Q: What does ML-r²SCAN+rVV10 give for amorphous Ge₀.₂₄Te₀.₄₂Se₀.₃₄ (remark: a learned potential made the glass)?
A: The Young's modulus E is 17 GPa.